Na3VCr2Ir6O18 (Pmn21)
functional: ML-r2SCAN+U, with HSE06's ε∞
static dielectric constant ε0: 13.2

ordered VSn0.25Ge0.75AsO5 (#2)
functional: ML-r2SCAN+U and HSE06
static dielectric constant ε0: 10.5

ordered Cs0.5Li0.5MnF3 (#12)
functional: ML-r2SCAN+U and HSE06
static dielectric constant ε0: 8.7

Mg3NiP4 (C2/c)
functional: ML-r²SCAN
static dielectric constant ε0: 21.2

ZnAl2O4 (Fd-3m)
functional: ML-r2SCAN+U, with HSE06's ε∞
static dielectric constant ε0: 8.6

ZnSb2F8 (C2/m)
functional: ML-r2SCAN and r2SCAN+rVV10
static dielectric constant ε0: 12.6

K2Al2Si3O10 (#1)
functional: ML-r²SCAN
static dielectric constant ε0: 6.27

ZrCuWO6 (#11)
functional: ML-r2SCANh
static dielectric constant ε0: 21.1

magnesium thiogallate (MgGa2S4) (#82)
functional: ML-r2SCAN and r2SCAN+rVV10
static dielectric constant ε0: 7.8

CuInSnS4 (I-4)
functional: ML-r2SCANh
static dielectric constant ε0: 9.2

Ca2Li3VO6 (#2)
functional: ML-r2SCAN and HSE06
static dielectric constant ε0: 18.9

rubidium niobate (RbNbO3) (#15)
functional: ML-r²SCAN
static dielectric constant ε0: 8.0

Ba5Sb2O2 (P4/mmm)
functional: ML-r2SCAN+U, with PBEsol+U's ε∞
static dielectric constant ε0: 34.7

Cs2NiGeO4 (#29)
functional: ML-r2SCAN+U+rVV10 and HSE06
static dielectric constant ε0: 8.4

Cd2HgSe3 (#9)
functional: ML-r2SCAN and r2SCAN+rVV10
static dielectric constant ε0: 13.9

BaAl4Se7 (Pc)
functional: ML-r2SCAN and r2SCAN+rVV10
static dielectric constant ε0: 13.0

Na2PdO2 (#71)
functional: ML-r²SCAN
static dielectric constant ε0: 8.0

BaInNb2N5 (P63/mmc)
functional: ML-r2SCAN and HSE06
static dielectric constant ε0: 54.6

Na2SO4 (Fddd)
functional: ML-r²SCAN
static dielectric constant ε0: 5.76

Ga2AlP3 (C2)
functional: ML-HSEsol
static dielectric constant ε0: 10.3

LiBiSeS (#160)
functional: ML-r2SCAN and r2SCAN+rVV10
static dielectric constant ε0: 76

BaFe2GeSe6 (#119)
functional: ML-r²SCAN
static dielectric constant ε0: 13.8

PbZr2O6 (C2/m)
functional: ML-r2SCANh
static dielectric constant ε0: 21.1

barium calcium tungstate (Ba2CaWO6) (#14)
functional: ML-r²SCAN
static dielectric constant ε0: 25.4